Estimated by a model fitted to DFT

With ML-estimated HSE06, we obtain for the P_Ga–Ca_Ga pair in alpha-GaN a pairing energy for Fermi level at the conduction band minimum (positive = bound) of 0.94 eV.
With ML-predicted HSE06, we obtain for the Zn_Al–As_O pair in α-Al₂O₃ a pairing energy for (As_O-Zn_Al)⁺⁵ from As_O⁺⁴ + Zn_Al⁺¹ (positive = bound) of 2.87 eV.